Machine-learning estimates, not calculations

When Mg on Si's site next to interstitial Na in α-quartz SiO2 is calculated with estimated HSE06, the complex binding energy for total charge 0 is 1.67 eV.
We ran ML-HSE06 on the first-neighbour pair formed by Pt occupying one Si site and Ti on the Si sublattice in silicon and found that its binding energy associated with Pt_Si(+1) + Ti_Si(0) → Pt_Si–Ti_Si(+1) is 0.51 eV.